At the ML-RPBE level, the (331) surface of MgSc2CuRh4 [F-43m] shows a DFT-RPBE adsorption energy E_ads of H of -0.7 eV.
According to an ML model of the study of adsorption in HSE06 (starting from r²SCAN's structures), a (001)-oriented Ag2AuZn6 surface [C2/c] has a nitrogen adsorption energy calculated with the HSE06 hybrid functional of 1.5 eV.
At the ML-RPBE level, the (110) surface of Ca3Sn2Ga3 [Cmcm] shows a DFT-RPBE CH3 adsorption energy of 0.6 eV.
According to ML-RPBE, a (001)-oriented CoYCu2 surface [Pmma] has a DFT-RPBE CO adsorption energy of -1.1 eV.
At the ML-RPBE level, a (101)-oriented Ni2GeSeO3 surface [P4/nnc] shows a DFT-RPBE adsorption energy E_ads of N of 1.8 eV.
According to ML-RPBE, a (110)-oriented ZrNiCu surface [I4mm] has a DFT-RPBE adsorption energy E_ads of H of -0.6 eV.
At the ML model of the study of adsorption in HSE06 (starting from r²SCAN's structures) level, a (001)-oriented NaLaHf2O6 surface [C2/c] shows a hydrogen adsorption energy calculated with the HSE06 hybrid functional of 1.4 eV.
According to ML-RPBE, a (10-10)-oriented Hf3Ti8Ge7Rh9 surface [P-62m] has a DFT-RPBE adsorption energy E_ads of C of 1.4 eV.
At the ML-RPBE level, a (10-11)-oriented AlHfO2 surface [R-3m] shows a DFT-RPBE adsorption energy E_ads of H of -0.6 eV.
According to ML-RPBE, a (111)-oriented Zr5VInP4Au3 surface [P4/mmm] has a DFT-RPBE adsorption energy E_ads of H of -0.5 eV.
At the ML-RPBE level, a (110)-oriented Fe2CuSi surface [F-43m] shows a DFT-RPBE adsorption energy E_ads of C of 1.8 eV.
At the ML-r2SCAN level, a (102)-oriented RhBi4 surface [P4/nbm] shows a r2SCAN-calculated sulfur adsorption energy ΔE_S of -0.6 eV.